Estimates, from a fitted model

Each compound, then its ML-estimated average volume per atom [Å³/atom]
BaDy2S4 | 25.5
triclinic O10ScW3 (P-1, #2) | 15.32
Ag2BiRbTe3 | 32.3
C2CaN2O2 | 11.25
monoclinic PC2TeH7O2 (P21/c, #14) | 11.86
IrH9C3Se2F5 | 11.43
monoclinic BaF7GaNi (C2/c, #15) | 12.95
Ge3Na2Te8Zn | 31.5